Machine-learning estimates, not calculations

Formula & Functional & Remark & Work of separation [J/m²] \\
\hline
P63/mmc Lu(10-11) on Cmcm Nb2B3(010) & surrogate r²SCAN+rVV10 & - & 4.09 \\
film of cubic KMgF$_3$(100) on tetragonal BiOCl(001) & surrogate r²SCAN+rVV10 & - & 0.39 \\
Ti-terminated 211 MAX-structured Ti$_2$GaC(0001) covered by AgMg(110) & surrogate r²SCAN+rVV10 & this method has passed no lab check, and failed one on pairs that react & 3.14 \\
fluorite-structured CeO$_2$(110) covered by Hf(0001) & surrogate r²SCAN+rVV10 & this method failed a lab check: a work of adhesion's change between two substrates & 3.29 \\
film of tetragonal TaTe$_4$(110) on zircon-type HfSiO$_4$(101) & surrogate r²SCAN+rVV10 & this method failed a lab check: work of separation & 0.53 \\
film of tetragonal AuI(001) on cubic HfPdSn(100) & surrogate r²SCAN+rVV10 & - & 0.95 \\
film of α-Co$_2$Si(100) on hexagonal Ho(10$\bar{1}$0) & surrogate r²SCAN+rVV10 & - & 4.29 \\
Fd-3m YRh2(111) on Fm-3m PbTe(111) & surrogate r²SCAN+rVV10 & this method failed a lab check: work of separation & 2.5 \\
film of cubic ZrIr$_3$(111) on rhombohedral MoS$_2$(0001) & surrogate r²SCAN+rVV10 & this method failed a lab check: work of separation & 1.86 \\
Pm-3m NdZn(100) on P-421c Pd4S(001) & surrogate r²SCAN+rVV10 & - & 4.03 \\
film of orthorhombic PtGe$_2$(110) on hexagonal WS$_2$(0001) & surrogate r²SCAN+rVV10 & this method failed a lab check: work of separation & 0.29 \\
film of β-Ta$_2$N(10$\bar{1}$0) on rhombohedral AgScO$_2$(01$\bar{1}$2) & surrogate r²SCAN+rVV10 & this method failed a lab check: work of separation & 2.53 \\
Im-3m Li(100) on Cmcm HfSi2(010) & surrogate r²SCAN+rVV10 & - & 2.44 \\
I4/mcm Zr2Ni(110) on Fd-3m LaRh2(111) & surrogate r²SCAN+rVV10 & - & 4.02 \\
film of cubic LaSe(100) on tetragonal Ti$_4$O$_5$(100) & surrogate r²SCAN+rVV10 & - & 1.34 \\
film of TiSi$_2$(001) (Cmcm) on tetragonal CuInS$_2$(101) & surrogate r²SCAN+rVV10 & this method failed a lab check: work of separation & 1.06 \\
film of cubic TiN(100) on tetragonal AgGaSe$_2$(101) & surrogate r²SCAN+rVV10 & this method failed a lab check: work of separation & 0.7 \\
Fm-3m AgCl(100) on I-42d MgGeP2(001) & surrogate r²SCAN+rVV10 & - & 0.97 \\
film of trigonal Ti$_6$O(10$\bar{1}$0) on orthorhombic CrB(021) & surrogate r²SCAN+rVV10 & - & 6.27 \\
film of hexagonal TaS$_2$(0001) on orthorhombic RuP$_2$(010) & surrogate r²SCAN+rVV10 & this method failed a lab check: work of separation & 0.73 \\
Al$_2$O$_3$(100) (β-gallia type) covered by Sr(001) & surrogate r²SCAN+rVV10 & this method failed a lab check: a work of adhesion's change between two substrates & 0.42 \\
film of cubic Cs$_2$GeF$_6$(110) on NaCl-type NaI(110) & surrogate r²SCAN+rVV10 & - & 0.31 \\
TiSi-terminated Mn5Si3-structured Ti$_5$Si$_3$(0001) covered by Ir(001) & surrogate r²SCAN+rVV10 & this method has passed no lab check, and failed one on pairs that react & 5.4 \\
film of tetragonal Ni$_2$B(110) on cubic LiCl(100) & surrogate r²SCAN+rVV10 & this method failed a lab check: work of separation & 0.85 \\
calcite-structured CaCO$_3$(10$\bar{1}$4) covered by Nb(110) & surrogate r²SCAN+rVV10 & this method failed a lab check: a work of adhesion's change between two substrates & 0.95 \\
film of MAX-phase Zr$_2$InN(0001) on inverse perovskite Ti$_3$AlN(111) & surrogate r²SCAN+rVV10 & - & 4.37 \\
film of orthorhombic Ru$_2$Si(100) on hexagonal VB$_2$(10$\bar{1}$2) & surrogate r²SCAN+rVV10 & - & 5.09 \\
film of tetragonal Nb$_3$Si(100) on monoclinic Ta$_2$Te$_3$(20$\bar{1}$) & surrogate r²SCAN+rVV10 & - & 1.45 \\
film of tetragonal Co$_2$B(110) on cubic NbO(100) & surrogate r²SCAN+rVV10 & - & 4.56 \\
film of cubic V$_3$Si(110) on body-centered cubic Mo(110) & surrogate r²SCAN+rVV10 & - & 5.21 \\
film of body-centered cubic Nb(110) on C49 ZrSi$_2$(021) & surrogate r²SCAN+rVV10 & - & 3.65 \\
Pm-3m LaSn3(110) on Fm-3m Pd(111) & surrogate r²SCAN+rVV10 & - & 2.96 \\